Estimated by a model fitted to DFT

crystal; theory; remark; result
film of CuInO2(01-12) [R-3m] on Tl2PtCl6(111) [Fm-3m]; ML-r²SCAN+rVV10; -; ideal work of separation (W_sep) 0.72 J m-2
film of Nb3B4(001) [Immm] on ThTe(100) [Pm-3m]; ML-r²SCAN+rVV10; -; ideal work of separation (W_sep) 3.72 J m-2
Ce(001) in contact with Sc-terminated ScB2(0001) (aluminium diboride structure); ML-r²SCAN+rVV10; this method has passed no lab check, and failed one on pairs that react; separation work 2.06 J m-2
P4/mmm TiAl(110) on P-4m2 InGaP2(100) [zincblende (110)]; ML-r²SCAN+rVV10; this method failed a lab check: work of separation; ideal work of separation (W_sep) 2.05 J m-2
film of Nb2C(100) [Pnma] on ZnSiN2(120) [Pna21]; ML-r²SCAN+rVV10; this method failed a lab check: work of separation; ideal work of separation (W_sep) 3.68 J m-2
film of Hf(10-11) [P63/mmc] on Mo2N(001) [I41/amd]; ML-r²SCAN+rVV10; -; ideal work of separation (W_sep) 4.53 J m-2
film of ZrRu(110) [Pm-3m] on ScPt(110) [Pm-3m]; ML-r²SCAN+rVV10; -; ideal work of separation (W_sep) 3.94 J m-2
Bi(0001) in contact with BaO-terminated BaZrO3(001) (cubic perovskite structure); ML-r²SCAN+rVV10; this method failed a lab check: a work of adhesion's change between two substrates; separation work 0.38 J m-2
film of ScAl3(110) [Pm-3m] on Li2CN2(101) [I4/mmm]; ML-r²SCAN+rVV10; this method failed a lab check: work of separation; ideal work of separation (W_sep) 0.64 J m-2
film of PtSn2(110) [Fm-3m] on TmMg(110) [Pm-3m]; ML-r²SCAN+rVV10; -; ideal work of separation (W_sep) 2.51 J m-2
film of TiSi2(111) [Fddd] on Re(0001) [P63/mmc]; ML-r²SCAN+rVV10; -; ideal work of separation (W_sep) 4.11 J m-2
P-62m Pt2Ge(10-10) on Pnma TiB(210); ML-r²SCAN+rVV10; -; ideal work of separation (W_sep) 4.27 J m-2